Estimates, from a fitted model

ML-estimated lattice parameter a [nm]:
SiTi2C (space group P63/mmc) 0.3050
Ce3Cl3NbO6 (space group P63/m) 0.822
Rb0.94K0.06Mo6Se7 (space group R-3) 1.016
Mg0.2Ni0.2Co0.188Fe0.012Cu0.2Zn0.2O (space group Fm-3m) 0.4273
YbNiAs2 (space group P4/nmm) 0.3905
CaZnSi (space group P63mc) 0.4240
FeH7Na3ClO6 (space group P63) 0.878
K3GaH6 (space group I41/a) 0.955
K9SbTe6 (space group I4/m) 1.233
PrRu4P11.28S0.72 (space group Im-3) 0.813
Ca3SbAl3Si2O14 (space group P321) 0.826
Eu0.8Co0.2O (space group Fm-3m) 0.648
Ca0.9506Cu0.0294Fe2.01O4 (space group Fd-3m) 0.814
Bi5Nd (space group P6/mmm) 0.6044
Ir0.86Sn0.14O2 (space group P42/mnm) 0.5163
Cu4NbY (space group P6/mmm) 0.5088
Nd0.18In5.82BaO12 (space group R-3) 0.911
MnO8V4Zn (space group Fd-3m) 0.874
Ti2Bi2Se2O5 (space group I4/mmm) 0.3874
Bi2DyNa (space group P4/nmm) 0.4399
CCsFO3Sr (space group P-6m2) 0.5486
Cr2O8Ti (space group P-3m1) 0.5967
HoS4Zn3 (space group Pm-3n) 0.5784
Cu2.85Co0.15P0.98O0.05 (space group Pm-3m) 0.818
KSr(FeAs)4 (space group P4/mmm) 0.3856
Gd4LaRu (space group F-43m) 1.201
AuGeSn (space group P63/mmc) 0.5236
kappa-phase Hf9Mo4Si 0.824
PrS2SbO (space group P4/nmm) 0.3991
K4S4Ti (space group F-43c) 1.014
CoHg4 (space group Im-3m) 0.5812
Ti2.07Al2.868In0.03Si1.032 (space group P63/mmc) 0.4538